Machine-learning estimates for known or invented materials

Nb2Te2MoC2Se8 [Imm2, orthorhombic]
functional: ML-r2SCAN+rVV10
mean electron effective mass: 1.04 electron masses

Lu2SnO4 [Immm, orthorhombic]
functional: ML-r2SCAN+rVV10
mean electron effective mass: 0.55 electron masses

Pb2MgWO6 [Pa-3]
functional: ML-r2SCAN meta-GGA
mean electron effective mass: 1.42 electron masses

NaLiAg2I4 [I222, orthorhombic]
functional: ML-r2SCAN+rVV10
mean electron effective mass: 0.36 electron masses